Compound	Symmetry	System	Theory	Remark	Result
PbNaB₅O₉	P2₁/c, no. 14	praseodymium substitutional on sodium (Pr_Na), defect formation energy minimized over growth conditions	ML-r2SCAN with HSE06 band edges	further charges may be stable	formation energy (E_F = E_g/2) 1.3 eV
Ca4P6O19	P-1	N on O's site, in the growth that favours it most	ML-r2SCAN with HSE06 band edges	further charges may be stable	formation energy (E_F = E_g/2) 0.3 eV
Sn₂Te₅	C2/m, no. 12	fluorine interstitial (Fᵢ)	an ML model of the study of a defect (r2SCAN+rVV10, against HSE06's band edges)	further charges may be stable	defect formation energy E_f (E_F at midgap, most favorable chemical potentials) 0.6 eV
SnO2	Pbcn	interstitial H, in the growth that favours it most	ML-r2SCAN with HSE06 band edges	further charges may be stable	formation energy (E_F = E_g/2) -0.8 eV